crystal, symmetry, case, theory, E_f (close antisite pair) [eV]
PmP2O6Br, P2_1, "interchange of one Br atom and one Pm atom, charge: 0", ML-DFT-r2SCAN, 5.86